Machine-learning estimates, not calculations

According to ML-r²SCAN+rVV10, hexagonal Co(0001) deposited on Li3P(0001) (remark: this method failed a lab check: work of separation) has a work of separation (WoS) of 1.73 J/m^2.
At the ML-r²SCAN+rVV10 level, the Si-ended X1 oxyorthosilicate-structured La2SiO5(010)–Hf(0001) interface (remark: this method failed a lab check: a work of adhesion's change between two substrates) shows an interfacial cleavage energy of 1.66 J/m^2.
At the ML-r²SCAN+rVV10 level, AlB2-type YSi2(10-10) deposited on Zr3Ge(100) shows a work of separation (WoS) of 3.49 J/m^2.
According to ML-r²SCAN+rVV10, TiTe2(0001) deposited on triclinic HfZrO4(110) [baddeleyite (110)] (remark: this method failed a lab check: work of separation) has a work of separation (WoS) of 0.45 J/m^2.
According to ML-r²SCAN+rVV10, Pb(111) deposited on InGaN2(100) [wurtzite (11-20)] (remark: this method failed a lab check: work of separation) has a work of separation (WoS) of 1.35 J/m^2.
According to ML-r²SCAN+rVV10, BaCO3(101) deposited on Ba4Sb2O(001) has a work of separation (WoS) of 0.91 J/m^2.
According to ML-r²SCAN+rVV10, Ti2Se(100) deposited on Ta(110) has a work of separation (WoS) of 3.85 J/m^2.
According to ML-r²SCAN+rVV10, Cs2O(0001) deposited on tetragonal HfO2(101) has a work of separation (WoS) of 0.45 J/m^2.